Machine-learning estimates, not calculations

| compound | symmetry | case | method | result |
|---|---|---|---|---|
| α-alumina | - | Cᵢ–Sr_Al center | surrogate HSE06 | binding energy (positive if they attract) (Fermi level at mid-gap) 0.87 eV |
| monoclinic HfO2 | P21/c | N on O's site next to interstitial Na | ML-HSE06 | binding energy (positive if they attract) (Fermi level at the host's own trapped hole's level) -0.61 eV |
| hexagonal germanium dioxide | - | Naᵢ–Clᵢ center | estimated HSE06 | binding energy (positive if they attract) (Fermi level at the conduction band's bottom) 0.47 eV |
| zinc-blende ZnSe | F-43m | Si on Zn's site next to Si on Zn's site | ML-HSE06 | binding energy (positive if they attract) (Si_Zn(+2) + Si_Zn(+2) → Si_Zn–Si_Zn(+4)) -1.38 eV |
| diamond cubic silicon | - | Sb_Si–Br_Si center | ML-HSE06 | binding energy (positive if they attract) (Br_Si(+1) + Sb_Si(+1) → Br_Si–Sb_Si(+2)) 0.25 eV |
| 2H-molybdenum disulfide | No. 194 | Ti_Mo–Mn_Mo center | ML-HSE06 | binding energy (positive if they attract) (Mn_Mo(0) + Ti_Mo(-2) → Mn_Mo–Ti_Mo(-2)) 0.01 eV |
| diamond-cubic germanium | - | interstitial vanadium complexed with the germanium self-interstitial | estimated HSE06 | binding energy (positive if they attract) (Ge_i(0) + vanadium_i(0) → Ge_i–vanadium_i(0)) 1.45 eV |
| ordered Hf₀.₅Zr₀.₅O₂ | No. 7 | W_Hf–Ti_Hf center, an ordered alloy | estimated HSE06 | binding energy (positive if they attract) (Ti_Hf(0) + W_Hf(+1) → Ti_Hf–W_Hf(+1)) 0.16 eV |
| β-gallium oxide | No. 12 | Hᵢ–Cd_Ga center | ML-estimated HSE06 | binding energy (positive if they attract) (between neutral defects) 3.96 eV |
| HfSiO4 | I41/amd | Sr on Si's site next to interstitial Be | estimated HSE06 | binding energy (positive if they attract) (Sr_Si(-2) + Be_i(0) → Sr_Si–Be_i(-2)) 0.61 eV |
| β-silicon nitride | No. 176 | Te_N–C_Si center | ML-estimated HSE06 | binding energy (positive if they attract) (between neutral defects) 3.67 eV |
| α-quartz SiO2 | P3221 | As on Si's site next to Nb on Si's site | ML-estimated HSE06 | binding energy (positive if they attract) (between neutral defects) 2.48 eV |
| bixbyite indium oxide | - | O_In–Mg_In center | ML-HSE06 | binding energy (positive if they attract) (Mg_In(-1) + O_In(+1) → Mg_In–O_In(0)) 0.82 eV |
| 4H-silicon carbide | - | Mnᵢ–Ag_Si center | estimated HSE06 | binding energy (positive if they attract) (between neutral defects) 3.89 eV |
| wurtzite gallium nitride | No. 186 | Fᵢ–S_N center | ML-predicted HSE06 | binding energy (positive if they attract) (between neutral defects) 3.19 eV |
| cubic diamond (carbon) | - | Sc_C–Ga_C center | ML-estimated HSE06 | binding energy (positive if they attract) (Ga_C(0) + Sc_C(0) → Ga_C–Sc_C(0)) 3.83 eV |
| monoclinic zirconia | No. 14 | Zn_Zr–N_O center | surrogate HSE06 | binding energy (positive if they attract) (Fermi level at the conduction band's bottom) -0.44 eV |
| ZB gallium arsenide | - | Se_As–P_Ga center | surrogate HSE06 | binding energy (positive if they attract) (P_Ga(0) + Se_As(+1) → P_Ga–Se_As(+1)) 0.72 eV |
| cubic boron arsenide | No. 216 | Lu_B–Be_B center | surrogate HSE06 | binding energy (positive if they attract) (Fermi level at the conduction band's bottom) 0.05 eV |
| zinc-blende SiGe | F-43m | Sc on Si's site next to interstitial F, an ordered alloy | ML-predicted HSE06 | binding energy (positive if they attract) (between neutral defects) 1.54 eV |
| w-aluminum nitride | - | Liᵢ–Na_Al center | ML-HSE06 | binding energy (positive if they attract) (Na_Al(0) + Li_i(+1) → Na_Al–Li_i(+1)) 0.73 eV |
| cubic yttrium oxide | - | W_Y–Si_O center | ML-HSE06 | binding energy (positive if they attract) (Si_O(+4) + W_Y(+3) → Si_O–W_Y(+7)) -1.49 eV |
| tetragonal strontium titanate | - | Ba_Ti–Al_Ti center | estimated HSE06 | binding energy (positive if they attract) (Al_Ti(-1) + Ba_Ti(0) → Al_Ti–Ba_Ti(-1)) 0.54 eV |
| zinc blende ZnS | - | Cu_Zn–C_S center | surrogate HSE06 | binding energy (positive if they attract) (Fermi level at the conduction band's bottom) -1.13 eV |
| InGaZnO4 | P2/m | Be on Ga's site next to interstitial Cr, an ordered alloy | ML-HSE06 | binding energy (positive if they attract) (Fermi level at the conduction band's bottom) 0.9 eV |
| anatase TiO2 | I41/amd | interstitial H next to interstitial Na | ML-estimated HSE06 | binding energy (positive if they attract) (Fermi level at the host's own trapped hole's level) -0.03 eV |
| wurtzite beryllium oxide | No. 186 | Nb_Be–N_O center | ML-estimated HSE06 | binding energy (positive if they attract) (N_O(-1) + Nb_Be(+1) → N_O–Nb_Be(0)) 1.59 eV |
| periclase (magnesium oxide) | - | Hᵢ–Ca_Mg center | ML-predicted HSE06 | binding energy (positive if they attract) (Fermi level at the valence band's top) 0.07 eV |
| cubic Sc2O3 | Ia-3 | Ca on Sc's site next to Sn on Sc's site | ML-HSE06 | binding energy (positive if they attract) (Ca_Sc(-1) + Sn_Sc(+1) → Ca_Sc–Sn_Sc(0)) 0.33 eV |